Estimates for ideal, clean interfaces

1. P6<sub>3</sub>/mmc RhTe(10-11)/P4/mmm CoPt(101) interface: ML-estimated r2SCAN+rVV10 work of separation W<sub>sep</sub> 1.95 J m⁻²
2. Cmcm BaPd(010)/Pnma Ca<sub>3</sub>AsN(100) interface: ML-estimated r2SCAN+rVV10 (remark: this method failed a lab check: work of separation) work of separation W<sub>sep</sub> 0.66 J m⁻²
3. P4/mmm FeNi(001)/P6<sub>3</sub>/mmc Zr(10-11) interface: ML-estimated r2SCAN+rVV10 work of separation W<sub>sep</sub> 3.77 J m⁻²
4. P4/mmm FeNi(001)/P6/mmm AlB<sub>2</sub>(0001) interface: ML-estimated r2SCAN+rVV10 work of separation W<sub>sep</sub> 4.39 J m⁻²
5. Fd-3m ZrW<sub>2</sub>(100)/Fm-3m ScSe(100) interface: ML-estimated r2SCAN+rVV10 work of separation W<sub>sep</sub> 2.85 J m⁻²
6. P4/mbm RbAlF4(001) on I-42m Zr3GeO8(001): ML-estimated r2SCAN+rVV10 work of separation W<sub>sep</sub> 0.25 J m⁻²
7. Fm-3m Pb(111) on Cmcm Y3Ge4(001): ML-estimated r2SCAN+rVV10 work of separation W<sub>sep</sub> 1.26 J m⁻²
8. I4<sub>1</sub>/amd Mo<sub>2</sub>N(101)/R-3m RbHoO<sub>2</sub>(10-14) interface: ML-estimated r2SCAN+rVV10 (remark: this method failed a lab check: work of separation) work of separation W<sub>sep</sub> 1.72 J m⁻²